Im-3m V(100) on Fm-3m SrO(100), fit 2 by ML-r²SCAN+rVV10 (remark: this method failed a lab check) -> work of separation W_sep 1.15 J/m²